| crystal | symmetry | method | formation energy [eV per atom] |
|---|---|---|---|
| Sr8ScTa3SN10 | P-1 | ML-HSEsol | -1.32 |
| Y4Ga3Ge | Pmm2 | ML-r2SCAN | -0.83 |
| CrPd6In5 | Cmmm | ML-r2SCAN | -0.50 |
| CoSc9Al2Ta3Sb9O48 | P1 | ML-r2SCAN | -2.64 |